Values estimated by a neural network for known or invented materials:

When GaS2N2 (space group No. 44) is calculated with ML-r2SCAN+rVV10 and r2SCAN, the largest longitudinal g is 140 mV m/N.
We ran ML-r2SCAN+rVV10 and r2SCAN on SnAsTe (space group No. 4) and found that its largest longitudinal g is 78 mV m/N.
We ran ML-r²SCAN on Na3RuO3 (space group No. 217) and found that its largest longitudinal g is 13 mV m/N.
When MgCuNiTi3O9 (space group No. 143) is calculated with ML-r2SCAN+U and HSE06, the largest longitudinal g is 11 mV m/N.